Estimated by a model fitted to DFT

ML-r2SCAN+rVV10 run on P63/mmc Zn(0001) on R-3m NaLuS2(10-14) (remark: this method failed a lab check: work of separation) finished: work of separation (WoS) = 0.63 J/m²
ML-r2SCAN+rVV10 run on P4/mbm Nb3Si2(110)/P4132 Ta3Al2C(110) interface finished: work of separation (WoS) = 5.42 J/m²
ML-r2SCAN+rVV10 run on Cmcm VB(111)/Pnma Fe3C(010) interface finished: work of separation (WoS) = 5.4 J/m²
ML-r2SCAN+rVV10 run on I41/amd Mo2N(001) on P63/mmc NbSe2(0001) finished: work of separation (WoS) = 1.98 J/m²
ML-r2SCAN+rVV10 run on P63/mcm Ti5Si3(10-11)/P21/m HfSe3(001) interface (remark: this method failed a lab check: work of separation) finished: work of separation (WoS) = 2.69 J/m²
ML-r2SCAN+rVV10 run on Im-3m Fe(111)/Pnma YCuS2(001) interface (remark: this method failed a lab check: work of separation) finished: work of separation (WoS) = 1.56 J/m²
ML-r2SCAN+rVV10 run on Fd-3m Bi2Ru2O7(111)/R-3m HgIn(10-14) interface finished: work of separation (WoS) = 1.42 J/m²
ML-r2SCAN+rVV10 run on P63/mmc BaAgP(0001)/F-43m GaSb(111)A interface finished: work of separation (WoS) = 1.03 J/m²
ML-r2SCAN+rVV10 run on Pm-3n Nb3Te(100)/Immm CsO(010) interface (remark: this method failed a lab check: work of separation) finished: work of separation (WoS) = 1.57 J/m²
ML-r2SCAN+rVV10 run on Pm-3m MgAg(110)/P-6m2 ZrTe(10-10) interface finished: work of separation (WoS) = 0.79 J/m²
ML-r2SCAN+rVV10 run on Fm-3m ZrB12(100)/I41/a SrWO4(001) interface (remark: this method failed a lab check: work of separation) finished: work of separation (WoS) = 1.22 J/m²
ML-r2SCAN+rVV10 run on I4/mmm In(101) on P-6m2 GaSe(0001) (remark: this method failed a lab check: work of separation) finished: work of separation (WoS) = 0.33 J/m²
ML-r2SCAN+rVV10 run on I4/mmm In(001)/P4/mmm TiAlN2(110) [rock salt (100)] interface finished: work of separation (WoS) = 0.85 J/m²
ML-r2SCAN+rVV10 run on P-3m1 PdTe2(0001)/Fd-3m HfMo2(111) interface finished: work of separation (WoS) = 2.9 J/m²
ML-r2SCAN+rVV10 run on Im-3m Ta(100) on Fm-3m NaI(100) (remark: this method failed a lab check: work of separation) finished: work of separation (WoS) = 0.47 J/m²
ML-r2SCAN+rVV10 run on R-3m PdCoO2(01-12) on P4/mmm TiAlN2(001) [rock salt (100)] finished: work of separation (WoS) = 3.19 J/m²
ML-r2SCAN+rVV10 run on Fm-3m DyH2(111)/P4/nmm NaMgAs(001) interface (remark: this method failed a lab check: work of separation) finished: work of separation (WoS) = 0.46 J/m²
ML-r2SCAN+rVV10 run on P63/mmc Sm(0001)/Pm-3m Ni3Si(111) interface finished: work of separation (WoS) = 3.38 J/m²
ML-r2SCAN+rVV10 run on TiN(001) in contact with thortveitite-structured Y2Si2O7(110) (remark: this method failed a lab check: a work of adhesion's change between two substrates) finished: interfacial cleavage energy = 0.95 J/m²
ML-r2SCAN+rVV10 run on P-3m1 MgO2H2(0001)/P42/m La2Pd2O5(110) interface finished: work of separation (WoS) = 0.98 J/m²
ML-r2SCAN+rVV10 run on Mo(110) in contact with B-terminated aluminium diboride-structured TaB2(0001) (remark: this method has passed no lab check, and failed one on pairs that react) finished: interfacial cleavage energy = 4.75 J/m²
ML-r2SCAN+rVV10 run on Ba(110) in contact with Zr-terminated orthorhombic perovskite-structured SrZrO3(101) (remark: this method failed a lab check: a work of adhesion's change between two substrates) finished: interfacial cleavage energy = 1.3 J/m²
ML-r2SCAN+rVV10 run on P6/mmm YSi2(11-20)/Pm-3m YbHg(110) interface finished: work of separation (WoS) = 1.7 J/m²
ML-r2SCAN+rVV10 run on P4/mmm BaNb4O6(100)/Cmcm ScSi(111) interface finished: work of separation (WoS) = 2.49 J/m²